Estimated by a model fitted to DFT

## Sc2O3, I_O–V_O pair with charge +3, bixbyite
surrogate r2SCAN results
kinetic barrier to long-range diffusion: 2.35 eV

## In0.5Ga0.5As, with In and Ga in alternate (001) planes (the real alloy is mostly random), zinc substituting for gallium beside a magnesium atom occupying a gallium site
ML-predicted HSE06 results
complex binding energy for total charge -2: -0.31 eV

## wurtzite GaN [P63mc], C_N substitutional defect as a nearest neighbour of K occupying one Ga site
surrogate HSE06 results
binding energy of the neutral pair: 1.27 eV

## HfSiO4 [I41/amd], nearest-neighbor pair of sodium on the hafnium site and lanthanum substituting for hafnium
ML-HSE06 results
remark: shallow levels aren't counted
-1/-2 level, VBM-referenced: 1.15 eV

## silicon, Pd on Si's site next to Pt on Si's site
ML-estimated HSE06 results
remark: shallow levels aren't counted
-1/-2 level relative to the VBM: 1.05 eV

## Y2O3 [Ia-3], B(i) [+1], bixbyite
ML-predicted HSE06 results
migration barrier: 1.66 eV

## rock-salt MgO, extra Co atom between lattice sites paired with N occupying one O site at nearest-neighbour distance
ML-predicted HSE06 results
fixed-charge binding energy for N_O(+1) + Co_i(+2) → N_O–Co_i(+3): 0.49 eV

## α-quartz SiO2, Be at a site normally held by Si as a nearest neighbour of interstitial O
ML-estimated HSE06 results
neutral-state association energy: 2.77 eV

## monoclinic ZrO2, +3 state of Mo interstitial
surrogate HSE06 results
migration barrier: 2.48 eV

## InGaZnO4 [P2/m], complex of Ca on the Zn sublattice and N on the O sublattice at nearest-neighbour separation, an ordered alloy
ML-predicted HSE06 results
remark: shallow levels aren't counted
transition level for 0/-1 relative to the VBM: 2.11 eV

## sphalerite-type CdTe, Y substituting for Cd and interstitial Na on neighbouring sites
surrogate HSE06 results
binding energy (positive if they attract) (Fermi level at the valence band's top): -0.28 eV

## wurtzite AlN, Na on the Al sublattice directly beside the Sn-on-Al substitution
ML-HSE06 results
binding energy (positive if they attract) (Na_Al(-2) + Sn_Al(+1) → Na_Al–Sn_Al(-1)): 1.1 eV

## cubic ZnS, Nb replacing a Zn atom beside Al at a Zn site
estimated HSE06 results
binding energy (positive if they attract) (Al_Zn(+1) + Nb_Zn(0) → Al_Zn–Nb_Zn(+1)): 0.12 eV

## Hf0.5Zr0.5O2 in hafnia's polar orthorhombic form, with Hf and Zr in alternate (001) planes, complex of Y on the Zr site and interstitial K
ML-estimated HSE06 results
binding energy at E_F = the host's own trapped hole's level: 0.06 eV

## HfO2 [P21/c], interstitial B atoms, q = -1, monoclinic
ML-r2SCAN results
diffusion barrier: 1.92 eV

## germanium, P_Ge-Co_i complex
ML-HSE06 results
remark: shallow levels aren't counted
ε(+2/0) referenced to the valence band edge: 0.62 eV

## β-Si3N4, Be at a Si site paired with a Na interstitial
ML-estimated HSE06 results
remark: shallow levels aren't counted
0/-1 level relative to the VBM: 0.76 eV

## SnO [P4/nmm], C migration by the interstitial mechanism, tetragonal, charge +2
surrogate HSE06 results
migration barrier: 1.19 eV

## 4H-SiC, Se in place of one Si atom paired with a C interstitial
ML-predicted HSE06 results
remark: shallow levels aren't counted
ε(+2/+1) above the valence band maximum: 0.65 eV

## β-Ga2O3 [C2/m], As_O-Ni_i complex
ML-HSE06 results
remark: shallow levels aren't counted
+5/+3 thermodynamic level below the CBM: 3.05 eV

## α-Al2O3, As_Al-Li_Al pair
ML-estimated HSE06 results
remark: shallow levels aren't counted
+3/+2 thermodynamic level below the CBM: 8.05 eV

## zinc-blende ZnSe, In on Zn's site next to a vacancy of Zn
ML-predicted HSE06 results
binding energy (attraction positive) for In_Zn(+1) + v_Zn(-1) → In_Zn–v_Zn(0): 0.57 eV

## zinc-blende GaAs, C on As's site next to interstitial Cl
estimated HSE06 results
fixed-charge binding energy for C_As(-1) + Cl_i(+1) → C_As–Cl_i(0): 0.9 eV

## SiGe, ordered as zinc blende (the real alloy is random), Be on Ge's site next to a vacancy of Si
estimated HSE06 results
energy gain upon Be_Ge(-2) + v_Si(+1) → Be_Ge–v_Si(-1): 1.03 eV